According to ML-r2SCAN, Co$_{4}$SnO$_{8}$ in #216 (remark: without LO-TO splitting) has a highest zone-center phonon frequency of 712 cm⁻¹. According to ML-r2SCAN with hybrid band edges, the SnO$_{1.45}$N$_{0.36}$/GaN insulator-semiconductor interface (remark: a learned potential made the glass; this method failed a lab check) has an electron barrier of -0.81 eV. At the ML-r2SCAN+rVV10 level, Ga2SbSe4Cl7 in Cm shows a formation energy of -0.93 eV per atom. According to ML-r2SCAN, Hf2Pd on F-terminated diamond(110) has an interface energy of -3.60 J/m². According to ML-r2SCAN+rVV10 with HSE06 band edges, the NiSi$_{2}$(111)–1L InSe interface (remark: this method failed a lab check) has an electron barrier of 0.48 eV. According to ML-PBEsol, DyMoWC3 in Pmma has a resistivity at 300 K of 67 μΩ cm. According to ML-r2SCAN+rVV10 with HSE06 band edges, cubic ZnSe(110) with a cubic BeSe(110) overlayer, coincidence cell 2 has a valence offset (film less substrate) of -0.16 eV. At the ML-r2SCAN with HSE06 band edges level, O on P's site in MnP4 in P-1 (remark: further charges may be stable) shows a transition level above valence band (+1/0) of 0.60 eV.